Surrogate-model predictions

1. orthorhombic PdSi(111)/cubic ZrRu(100) interface: estimated r2SCAN+rVV10 work of separation 5.01 J/m²
2. tetragonal FePt(001)/monoclinic MoO$_{2}$(010) interface: estimated r2SCAN+rVV10 work of separation 2.47 J/m²